Estimated by a model fitted to DFT

alpha-aluminium oxide, beryllium–bromine defect pair (Be_Al–Br_O) / ML-predicted HSE06 (remark: shallow levels aren't counted) / E(0/−2) - E_VBM: 7.89 eV